Properties predicted by machine learning for known or invented materials.

VFe2Co6Ni3B21 (space group Imm2), (001) surface
functional: ML-DFT-r2SCAN
vacuum work function: 5.00 eV